Approximate values from a learned model for materials that may not exist (not first-principles results)

At the ML-r2SCAN meta-GGA level, Sr2WO5 (space group P21/c) shows a modulus of rigidity of 48.5 GPa.

At the ML-r²SCAN+rVV10 level, Rb3Y3ZrSe8 (space group R-3m, #166) shows an effective mass of electrons of 0.69 m_e.

At the ML-r²SCAN with HSE06 band edges level, a Si atom occupying a Ga lattice site (Si_Ga) in GaAlN2 (space group Pmc21, #26) (remark: further charges may be stable) shows a donor level (+/0) above E_v of 4.35 eV.

At the ML-r²SCAN+rVV10 level, CsSr2NpCl8 (space group P21, #4) shows a formation energy from the elements of -2.66 eV atom⁻¹.